About these data: all values are estimated by a machine-learned model of the named method and are neither calculated nor measured. Some random noise has been added.

Note on a complex of the Co interstitial and substitutional Sr (Coᵢ–Sr_Si) in Si (elemental silicon): Eb (neutral pair from neutral constituents, positive means attraction) with ML-predicted DFT-HSE06 is 2.4 eV.
ML-predicted DFT-HSE06 binding energy (positive if they attract) (between neutral defects) for an As–C defect pair (As_Si–C_i) in zinc-blende Si0.5Ge0.5 (an ordered alloy): 1.2 eV.
Estimated binding energy (positive if they attract) (between neutral defects) for Mo on Si's site next to interstitial Ru in diamond cubic Si (Fd-3m) (ML-predicted DFT-HSE06): 1.66 eV.
The ML-predicted DFT-HSE06 number for the complex binding energy (energy released on pairing) for neutral pair from neutral constituents of a Br substitutional next to a Ge substitutional in diamond cubic Si (Fd3̄m) is 0.0 eV.
Using ML-predicted DFT-HSE06, we find that the attachment energy (one extra neutral interstitial joining a neutral cluster, positive if bound) for the Na_i defect attached to a monovacancy with two Al substituted in its first shell in diamond cubic Si is 1.84 eV.
For Al on Ge's site next to Be on Ge's site in diamond-cubic Ge (Fd-3m), the association energy (neutral pair from neutral constituents, isolated defects minus complex) at the ML-predicted DFT-HSE06 level of theory is 0.1 eV.
In ML-predicted DFT-HSE06, the binding energy Eb (neutral defects, positive if bound) associated with the Al interstitial complexed with a Fe dopant on a Si site in zinc-blende SiGe (an ordered alloy) is about 2.2 eV.
The short answer is that the ML-predicted DFT-HSE06 binding energy (positive if they attract) (between neutral defects) for N on Si's site next to interstitial Pd in zinc-blende SiGe (F-43m, an ordered alloy) is 0.81 eV.
The binding energy (positive if they attract) (between neutral defects) that ML-predicted DFT-HSE06 assigns to the Re_Ge–Ru_Ge center in zinc-blende Si0.5Ge0.5 (an ordered alloy) is 0.2 eV.
Estimated sequential binding energy (energy with which the preformed neutral cluster holds one further neutral interstitial) for the defect in diamond-cubic germanium made by adding one Co atom in an interstitial position to the Te3V complex (ML-predicted DFT-HSE06): 2.2 eV.
As for interstitial Cu added to the C3V cluster in diamond cubic silicon (Fd-3m), the interstitial trapping energy (energy before capture minus energy after, neutral charge states throughout) with ML-predicted DFT-HSE06 comes out at about 3.02 eV.
For reference, the ML-predicted DFT-HSE06 incremental interstitial binding energy for the vacancy-centred ZnV cluster in germanium with one Na atom in an interstitial position attached (remark: all defects neutral) is 1.8 eV.
